Estimates, from a fitted model

Columns: ML-estimated highest zone-centre phonon frequency [THz]; ML-estimated Young's modulus [GPa]; ML-estimated atomic volume Ω [Å³ per atom]; ML-estimated thermal conductivity [W/mK]; ML-estimated formation enthalpy [eV/atom]
KFeSb, 7.6 42.6 27 4.0 -0.27
KRbIrC2, 50 45.6 25 2.8 -0.04
Co0.44Cu0.56Fe2O4, 20 158 10.6 5.5 -1.53
Al₀.₈Ga₀.₂N, 24 304 10.6 27 -1.47
SrLaCuO₄, 18 167 13.3 2.9 -2.56
BaTi₄Cu₃S₁₂, 12 85 19.0 0.76 -1.27
Ba₁.₇C₀.₃PdCl₆, 20 23.8 28 0.79 -1.91
Li₂ZnCuH₂O₄, 70 72 10.0 3.4 -1.52
Ni₃SnSe₃S₂, 10 83 17.9 2.9 -0.44
KN(SiO3)3, 44 63 13.9 2.2 -2.23
HfGeS₄, 13 61 22 2.1 -1.09
Ca₂NiH₆, 53 103 9.6 27 -0.48
K₂NaIn₀.₉₇Ce₀.₀₃F₆, 16 55 15.7 2.2 -3.03
Ca₃NiO₄, 16 192 12.5 7.4 -2.74
V3CoF17, 24 30.1 13.3 1.5 -2.66
Mg₀.₂₅Cu₀.₇₅TiO₃, 22 250 9.9 3.2 -2.54
Al₀.₇₈Ga₀.₂₂N, 23 304 10.6 30 -1.45
Ca3Hg10Te16In4Se3, 6.7 34.7 32 0.38 -0.51
Bi3In5O12, 21 132 14.0 2.8 -1.64
ZnHfP2, 11 136 19.3 5.8 -0.91
SnSi₀.₈₄Ge₀.₁₆F₆ [C2/c], 23 38.3 13.8 1.2 -2.89
ScTaO₄ (scandium orthotantalate), 25 228 11.5 5.1 -3.52
Ir₀.₈Pt₀.₂ [Fm3̄m], 5.8 423 14.3 90 0.04
Al4Ir2O9, 24 304 9.5 11 -2.49